Approximate values: calculated results with some random noise added.

Checked the approximate HSE06 E_rel (As site, GaAs interior, main interface site = 0) for Te replacing As or P at the interface of In₀.₅Ga₀.₅P grown on GaAs(001) (1.56×10¹⁴ per cm²) and got about -0.03 eV.
Approximate r²SCAN relative energy E_rel at the arsenic site in the 1st atomic plane of GaAs (main interface site taken as zero) for C in place of As at the interface of AlAs on GaAs(001) (1.56×10¹⁴ per cm²): 0.25 eV.
In the approximate r²SCAN description of Mn replacing Ga or In at the interface of In₀.₅Ga₀.₅P grown on GaAs(001) (1.56×10¹⁴ per cm²), the relative energy E_rel at the gallium site in the 1st atomic plane of In₀.₅Ga₀.₅P (main interface site taken as zero) is about -0.06 eV.
The entry for B replacing Al or Ga at the interface of AlAs grown on GaAs(001) (1.56×10¹⁴ per cm²) records the approximate r²SCAN E_rel (Ga site, GaAs interior, main interface site = 0) as about -0.07 eV.
Question: For S in place of Ge or Si at the interface of Si0.5Ge0.5 on Si(001) (1.69×10¹⁴ per cm²) (remark: the alloy is an ordered stand-in), what is the energy for Si-site substitution in the sixth atomic plane of Si with respect to the main interfacial site in approximate r²SCAN? Answer: 0.1 eV.
